Surrogate-model predictions

ML-estimated HSE06 gives Li on Ga's site next to interstitial N in wurtzite GaN (space group P63mc) (remark: shallow levels aren't counted) a (2+/+) thermodynamic transition level above the valence band edge of 0.57 eV.

ML-HSE06 predicts that Li substituting for Al neighboring the Co interstitial in wurtzite aluminum nitride (space group No. 186) has a pairing energy (> 0 is attractive) for Fermi level at the conduction band minimum of 0.67 eV.

estimated HSE06 gives Ca substituting for Al neighboring interstitial O in alpha-alumina (space group No. 167) a pairing energy (> 0 is attractive) for Fermi level at the conduction band minimum of -0.12 eV.

ML-HSE06 predicts that Cl on C's site next to a vacancy of Si in 3C-SiC (space group F-43m) (remark: shallow levels aren't counted) has a (2+/+) thermodynamic transition level above the valence band edge of 0.9 eV.

surrogate HSE06 gives Nb substituting for Mo neighboring the N interstitial in molybdenite (molybdenum disulfide) (space group No. 194) a pairing energy (> 0 is attractive) for Nb_{Mo}⁻ + N_{i}⁰ ⇌ (Nb_{Mo}-N_{i})⁻ of 0.19 eV.

estimated HSE06 gives a Se substitutional neighboring the H interstitial in diamond cubic silicon a pairing energy (> 0 is attractive) for Se_{Si}⁰ + H_{i}⁺ ⇌ (Se_{Si}-H_{i})⁺ of 1.77 eV.

estimated HSE06 predicts that an Ag substitutional neighboring a Te substitutional in cubic diamond (carbon) (remark: shallow levels aren't counted) has an acceptor ionization energy (0/-) of 3.22 eV.

ML-predicted HSE06 predicts that Co substituting for Si neighboring O substituting for Si in zinc blende Si0.5Ge0.5 (chemically ordered alloy) has a pairing energy (> 0 is attractive) for Co_{Si}⁻ + O_{Si}⁰ ⇌ (Co_{Si}-O_{Si})⁻ of 0.41 eV.